# Estimates from a network trained on simulations for real and hypothetical materials

We ran ML-HSE06 on the (010) surface of SrScAgSe3 in #63 (from the bulk band edges) and found that its VBM depth below vacuum is 3.4 eV.
When the (101) surface of Cs2Si2MgS4 in #2 (from the bulk band edges) is calculated with ML-r²SCAN+rVV10, the VBM depth below vacuum is 3.8 eV.
We ran ML-r2SCAN on the (001) surface of Ba2Ag2NiO2Se2 in #139 (from the bulk band edges) and found that its VBM depth below vacuum is 5.3 eV.
We ran ML-r2SCAN on the (013) surface of Rb2AsO3F in #62 (from the bulk band edges) and found that its VBM depth below vacuum is 6.3 eV.
When the (010) surface of Y5Cd2AsSe8 in #26 (from the bulk band edges) is calculated with ML-HSE06, the VBM depth below vacuum is 5.7 eV.
When the (011) surface of BaThTiTe3S2 in #14 (from the bulk band edges) is calculated with ML-r2SCAN, the VBM depth below vacuum is 5.1 eV.
When the (14-1) surface of ordered Zn0.5Hg0.5SiRh2S6 in #15 (from the bulk band edges) is calculated with ML-HSE06, the VBM depth below vacuum is 6.3 eV.
We ran ML-HSE06 on the (120) surface of NaCuAl2S4 in #31 (from the bulk band edges) and found that its VBM depth below vacuum is 5.8 eV.
When the (010) surface of Cd(BF4)F in C2/c (from the bulk band edges) is calculated with ML-r2SCAN, the VBM depth below vacuum is 9.8 eV.
We ran ML-r²SCAN+U on the (01-12) surface of Ba3NiO4 in R-3c (from the bulk band edges) and found that its VBM depth below vacuum is 2.8 eV.
When the (010) surface of Al2Te2IBr in Cm (from the bulk band edges) is calculated with ML-HSE06, the VBM depth below vacuum is 6.5 eV.
We ran ML-r2SCAN on the (10-13) surface of Cs3OsO6 in #194 (from the bulk band edges) and found that its VBM depth below vacuum is 3.7 eV.
When the (110) surface of BeNb2O6 in #60 (from the bulk band edges) is calculated with ML-r2SCAN, the VBM depth below vacuum is 7.8 eV.
When the (01-15) surface of Cs2Pb(CO3)2 in #166 (from the bulk band edges) is calculated with ML-HSE06, the VBM depth below vacuum is 5.8 eV.
When the (01-12) surface of TlGaO3 in #148 (from the bulk band edges) is calculated with ML-HSE06, the VBM depth below vacuum is 7.2 eV.
When the (12-2) surface of Cu2V2O7 in P-1 (from the bulk band edges) is calculated with ML-r2SCAN, the VBM depth below vacuum is 7.1 eV.
We ran ML-HSE06 on the (12-2) surface of Os2C12SeCl6O12 in #2 (from the bulk band edges) and found that its VBM depth below vacuum is 6.9 eV.
We ran ML-HSE06 on the (010) surface of Sc2Te2S in #2 (from the bulk band edges) and found that its VBM depth below vacuum is 5.2 eV.
We ran ML-r2SCAN on the (111) surface of AlP (aluminum phosphide) in #216 (from the bulk band edges) and found that its VBM depth below vacuum is 5.6 eV.
When the (110) surface of Mg2ZnSe2S in Pmn21 (from the bulk band edges) is calculated with ML-HSE06, the VBM depth below vacuum is 6.8 eV.
We ran ML-HSE06 on the (103) surface of SiC2H4F4 in #2 (from the bulk band edges) and found that its VBM depth below vacuum is 8.3 eV.
We ran ML-r²SCAN+rVV10 on the (10-11) surface of ordered Cd0.5Mg0.5Te in #156 (from the bulk band edges) and found that its VBM depth below vacuum is 5.9 eV.
We ran ML-r²SCAN+rVV10 on the (110) surface of ordered InSb0.5P0.5 in #122 (from the bulk band edges) and found that its VBM depth below vacuum is 5.0 eV.
We ran ML-HSE06 on the (10-1) surface of Tl3Al7S12 in #4 (from the bulk band edges) and found that its VBM depth below vacuum is 6.7 eV.
When the (121) surface of BaGd2O4 in Pnma (from the bulk band edges) is calculated with ML-r2SCAN, the VBM depth below vacuum is 4.8 eV.
When the (210) surface of CaCdCl4 in #10 (from the bulk band edges) is calculated with ML-r²SCAN+rVV10, the VBM depth below vacuum is 7.9 eV.
We ran ML-HSE06 on the (110) surface of PH19C11NClO4 in #2 (from the bulk band edges) and found that its VBM depth below vacuum is 6.7 eV.
We ran ML-r2SCAN on the (110) surface of Y3TiO6 in #123 (from the bulk band edges) and found that its VBM depth below vacuum is 2.7 eV.
When the (101) surface of SrCuRuO6 in #5 (from the bulk band edges) is calculated with ML-r2SCAN, the VBM depth below vacuum is 6.1 eV.
When the (010) surface of BaP4Te2 in #62 (from the bulk band edges) is calculated with ML-HSE06, the VBM depth below vacuum is 5.0 eV.
We ran ML-HSE06 on the (310) surface of RaV2O6 in #60 (from the bulk band edges) and found that its VBM depth below vacuum is 8.3 eV.
We ran ML-HSE06 on the (0001) surface of Ra3(AsO4)2 in #166 (from the bulk band edges) and found that its VBM depth below vacuum is 5.5 eV.